Formula & Theory & Remark & Mass per unit volume [g/cm3] \\
\hline
SiO2–P2O5–La2O3 glass (71.8 mol% SiO2, 24.4 mol% P2O5, 3.8 mol% La2O3) & ML-r2SCAN+rVV10 & a learned potential made the glass & 2.58 \\
ZnO–SiO2–B2O3–CaO glass (50 mol% ZnO, 38.5 mol% SiO2, 4.2 mol% B2O3, 7.3 mol% CaO) & ML-r2SCAN+rVV10 & a learned potential made the glass & 3.69 \\
HfO2–La2O3–PbO glass (65 mol% HfO2, 27.4 mol% La2O3, 7.6 mol% PbO) & ML-r2SCAN+rVV10 & a learned potential made the glass & 7.92 \\
Nb2O5–TiO2–La2O3 glass (41.6 mol% Nb2O5, 40 mol% TiO2, 18.4 mol% La2O3) & ML-r2SCAN+rVV10 & a learned potential made the glass & 4.89 \\
Bi2O3–HfO2–ZrO2 glass (39.9 mol% Bi2O3, 30.8 mol% HfO2, 29.4 mol% ZrO2) & ML-r2SCAN+rVV10 & a learned potential made the glass & 8.12 \\
non-crystalline Mo85Co8B7 (at.%) & ML-r2SCAN & a learned potential made the glass & 9.69 \\
WO3–P2O5–SiO2 glass (63.9 mol% WO3, 20.5 mol% P2O5, 15.7 mol% SiO2) & ML-r2SCAN+rVV10 & a learned potential made the glass & 4.24 \\
amorphous In52Zn25Al23 oxide & ML-r2SCAN+rVV10 & a learned potential made the glass & 5.81 \\